Estimates, from a fitted model

For each compound: ML-estimated high-frequency dielectric constant; ML-estimated Debye temperature [K]
SrCo2Sb2O8 is 3.8 419
NaCuCl3 is 3.0 193
NaInPb3S5 is 9 203
RbB(MgN)4 is 3.6 448
Te0.99Se0.01 is 25 152
orthorhombic selenium dichloride (space group Pmmm, #47) is 4.2 138
MgC2(SN)2 is 3.5 316
Al2Ag2SnTe5 is 10 167
K2Mn3S4 is 4.5 253
indium(III) chloride is 3.2 166
Li2ZrO2.8S0.2 is 4.0 590
Ba2CaCrO6 is 4.8 396
LaEr2Br9 is 3.7 149
Ba3Ga4Se9 is 5.5 196
MnCuF6 is 3.0 339
DyAlW3O12 is 3.8 357
Na2Ge13N18 is 4.5 538
monoclinic MnNd3.2Sm0.8S7 (space group C2/m, #12) is 7.3 270
Pb0.25Sn0.75Te is 45 192
TlCd2FeCl7 is 3.4 173
orthorhombic TbFeS3 (space group Pnma, #62) is 10 314
cubic Cr2SnS4 (space group Fd-3m, #227) is 10 294
MgAl2B2O7 is 2.7 891
cubic Cr3K2Mn2O12 (space group P213, #198) is 4.3 327